* cubic GaMnPdZr (space group F4̄3m): ML-r2SCAN C11 140 GPa
* rhombohedral Nb₃O₆Ti (space group R3̄): ML-r²SCAN+U C11 275 GPa
* monoclinic As₃GeN₉Si₂ (space group C2/c): ML-r²SCAN+U C11 207 GPa
* Sc3LuSe (space group Pmmm): ML-r2SCAN C11 107 GPa